Estimated by a model fitted to DFT

tetragonal MoO2(101) on a hexagonal Zr(10-11) substrate / ML-r2SCAN+rVV10 / work of separation 4.32 J/m²
Pnma CaTiO3(010) on R-3m KPrO2(10-14) / ML-r2SCAN+rVV10 / work of separation 2.12 J/m²
B2 TbMg(100) on an antiperovskite Ti3InN(100) substrate / ML-r2SCAN+rVV10 / work of separation 2.62 J/m²
tetragonal Ta2Si(101) on a rhombohedral RbTbS2(10-14) substrate / ML-r2SCAN+rVV10 (remark: this method failed a lab check: work of separation) / work of separation 1.39 J/m²
B2 YAg(110) on a β-Ta2N(10-10) substrate / ML-r2SCAN+rVV10 / work of separation 2.86 J/m²
hexagonal NbAu2(11-20) on a cubic Ge(100) substrate / ML-r2SCAN+rVV10 (remark: this method failed a lab check: work of separation) / work of separation 2.27 J/m²
orthorhombic Ag3Sn(001) on an orthorhombic Li2PdO2(001) substrate / ML-r2SCAN+rVV10 (remark: this method failed a lab check: work of separation) / work of separation 0.55 J/m²
bcc V(100) on a tetragonal Ti2N(110) substrate / ML-r2SCAN+rVV10 / work of separation 4.47 J/m²
hexagonal Tm(0001) on a tetragonal WB(001) substrate / ML-r2SCAN+rVV10 / work of separation 3.96 J/m²
hexagonal PtSb(10-10) on a tetragonal Mo5Ge3(110) substrate / ML-r2SCAN+rVV10 / work of separation 2.49 J/m²
Pm-3m CoGa(110) on I-42m Cu2CdSiTe4(001) / ML-r2SCAN+rVV10 (remark: this method failed a lab check: work of separation) / work of separation 0.98 J/m²
hexagonal AuSn(0001) on a rhombohedral RbDyO2(10-14) substrate / ML-r2SCAN+rVV10 (remark: this method failed a lab check: work of separation) / work of separation 0.86 J/m²